At the ML-HSE06 + SOC level, In0.875Ga0.125P0.4375Sb0.5625/GaSb on GaSb(110) (remark: this method failed a lab check) shows a valence-band edge of In0.875Ga0.125P0.4375Sb0.5625 above that of GaSb of -0.24 eV.
According to ML-r2SCAN+rVV10, the (100) surface of Sr2InO3Cl (P4/nmm) (from the bulk band edges) has an E_vac − E_VBM of 4.51 eV.
According to ML-r2SCAN+rVV10 with HSE06 band edges, monolayer GaTe on ZrN(100) (remark: this method failed a lab check) has an n-type barrier height of 0.30 eV.
At the ML-r2SCAN with HSE06 band edges level, the Mo3Ga/In2AsP(001) interface (remark: this method failed a lab check) shows an n-type barrier height of -0.01 eV.
According to ML-r2SCAN with HSE06's shift, amorphous Sb23Ge26Se51 (remark: a learned potential made the glass; this method failed a lab check) has a predicted E_Tauc of 0.93 eV.
According to ML-HSE06, Sn2ZnMnGe2F12 (P-3m1) has a predicted Eg of 4.34 eV.
At the ML-r2SCAN level, AlZn2Fe2Ni12I (Cm) shows a formation energy from the elements of -0.13 eV atom⁻¹.
According to ML-PBEsol + SOC, Nb3As2Te (P63/mmc) has an intrinsic resistivity at 300 K of 52 μΩ-cm.